These calculated values have been blurred a little, so none is exact.

Note on AlP(110) covered by Cr (remark: this method failed a lab check: a barrier's change between two contacts on one III–V crystal; this method failed a lab check: a barrier's change between two nitrides or other such compounds on Si or Ge): hole barrier with approximate r2SCAN with HSE06 band edges is 1.5 eV.
With exchange and correlation described by approximate r2SCAN with HSE06 band edges, the hole barrier for ZnO(0001) covered by ScGa (remark: this method failed its lab check) is 3.3 eV.
For Pb on diamond(111) (remark: this method failed its lab check), the hole barrier expected from approximate r2SCAN with HSE06 band edges is about 1.41 eV.
For InSe(0001) (P6<sub>3</sub>/mmc) contacted by Ta<sub>2</sub>C(0001) (remark: this method failed a lab check: a barrier's change between two metals on one substrate), we find the approximate r2SCAN+rVV10 with HSE06 band edges hole barrier to be 0.4 eV.
The hole barrier for Fm-3m Ir(100) on P63mc GaN(11-20) (remark: this method failed a lab check: a barrier's change between two metals on one substrate), according to approximate r2SCAN+rVV10 with HSE06 band edges, is about 1.94 eV.
With the approximate r2SCAN with HSE06 band edges functional, the hole barrier for ZnO(000-1) covered by Fe<sub>2</sub>P (remark: this method failed its lab check) works out to about 2.89 eV.
When a crystalline HfTiN<sub>2</sub> gate electrode on HfO<sub>2</sub>, interfacial oxygen 7 nm⁻² (remark: a learned potential made the glass; doubtful) is treated with approximate r2SCAN with HSE06 band edges, the hole barrier is about 3.26 eV.
